Machine-learning estimates, not calculations

formula  functional  remark  result
NiB(010) with a Zr5Al3C(10-10) overlayer  estimated r2SCAN+rVV10  -  work of separation (WoS) 3.32 J/m²
ZnRh2O4(111) with an Ag3Sn(100) overlayer  estimated r2SCAN+rVV10  this method failed a lab check: work of separation  work of separation (WoS) 1.8 J/m²
LaCd(110) with a TaO2(100) overlayer  estimated r2SCAN+rVV10  -  work of separation (WoS) 1.45 J/m²
Rh(001) on Ta2C(01−11) (anti-CdI2 structure)  estimated r2SCAN+rVV10  this method has passed no lab check, and failed one on pairs that react  interfacial cleavage energy 5.08 J/m²
hexagonal YSi2(11-20) with a Tm(0001) overlayer  estimated r2SCAN+rVV10  -  work of separation (WoS) 2.57 J/m²
CsAu(110) with an ErAs(100) overlayer  estimated r2SCAN+rVV10  this method failed a lab check: work of separation  work of separation (WoS) 0.64 J/m²
Pt(001) coating on OsB2(210)  estimated r2SCAN+rVV10  this method has passed no lab check, and failed one on pairs that react  interfacial cleavage energy 4.09 J/m²
BaAl2Te4(100) with a TiSb2(101) overlayer  estimated r2SCAN+rVV10  this method failed a lab check: work of separation  work of separation (WoS) 0.56 J/m²